Q: What does ML-r2SCAN+rVV10 give for AgYTe<sub>2</sub>(101) (P-42<sub>1</sub>m) on top of indium antimonide (111)A (F-43m), coincidence cell 2 (remark: this method failed a lab check)?
A: The work of separation W<sub>sep</sub> is 0.71 J m⁻².

Q: What does ML-r2SCAN meta-GGA give for CsRhS<sub>2</sub> (#166)?
A: The electronic dielectric constant is 8.8.